# A fitted model's guesses for known or invented materials (not simulated directly)

Compound; Theory; Remark; Threshold voltage shift [V]
amorphous SiO2/HfO2 with a mixed-oxide dipole layer (75% Sr, 25% V); ML-r2SCAN; "a learned potential made the glass; this method failed a lab check; the HfO2 is largely crystalline"; -0.92
amorphous SiO2/HfO2 with a mixed-oxide dipole layer (75% U, 25% Li); ML-r2SCAN; "a learned potential made the glass; this method failed a lab check; the HfO2 is largely crystalline"; -0.43
a-SiO2/a-HfO2 interface with GaO_x interlayer (Ga dose 3.6×10¹⁴ cm⁻²); ML-r2SCAN; "a learned potential made the glass; this method failed a lab check; the HfO2 is largely crystalline"; 0.13
stack with Nb oxide between amorphous SiO2 and amorphous HfO2; ML-r2SCAN; "a learned potential made the glass; this method failed a lab check; the HfO2 is largely crystalline"; -0.24
amorphous SiO2/HfO2 with a mixed-oxide dipole layer (75% Ta, 25% Sm); ML-r2SCAN; "a learned potential made the glass; this method failed a lab check; the HfO2 is largely crystalline"; -0.19
amorphous SiO2/HfO2 with a mixed-oxide dipole layer (50% Ra, 50% Nb); ML-r2SCAN; "a learned potential made the glass; this method failed a lab check; the HfO2 is largely crystalline"; -0.77
amorphous SiO2/HfO2 with a mixed-oxide dipole layer (75% Al, 25% C); ML-r2SCAN; "a learned potential made the glass; this method failed a lab check; the HfO2 is largely crystalline"; 0.08
amorphous SiO2/HfO2 with a mixed-oxide dipole layer (75% Ca, 25% Li); ML-r2SCAN; "a learned potential made the glass; this method failed a lab check; the HfO2 is largely crystalline"; -0.87
amorphous SiO2/HfO2 with an oxide layer of 75% Cs and 25% Ca; ML-r2SCAN; "a learned potential made the glass; this method failed a lab check; the HfO2 is largely crystalline"; -1.98
amorphous SiO2/HfO2 with an oxide layer of 75% Sr and 25% Sn; ML-r2SCAN; "a learned potential made the glass; this method failed a lab check; the HfO2 is largely crystalline"; -0.91
amorphous SiO2/HfO2 with a mixed-oxide dipole layer (50% Ta, 50% Tm); ML-r2SCAN; "a learned potential made the glass; this method failed a lab check; the HfO2 is largely crystalline"; -0.08
amorphous SiO2/HfO2 with a mixed-oxide dipole layer (50% Ca, 50% Ce); ML-r2SCAN; "a learned potential made the glass; this method failed a lab check; the HfO2 is largely crystalline"; -0.63
amorphous SiO2/HfO2 with a mixed-oxide dipole layer (75% Gd, 25% B); ML-r2SCAN; "a learned potential made the glass; this method failed a lab check; the HfO2 is largely crystalline"; -0.36
amorphous SiO2/HfO2 with a mixed-oxide dipole layer (75% Zr, 25% Pr); ML-r2SCAN; "a learned potential made the glass; this method failed a lab check; the HfO2 is largely crystalline"; -0.24
amorphous SiO2/HfO2 with an oxide layer of 75% Sr and 25% Ce; ML-r2SCAN; "a learned potential made the glass; this method failed a lab check; the HfO2 is largely crystalline"; -0.91
amorphous SiO2/HfO2 with a mixed-oxide dipole layer (75% Pm, 25% La); ML-r2SCAN; "a learned potential made the glass; this method failed a lab check; the HfO2 is largely crystalline"; -0.58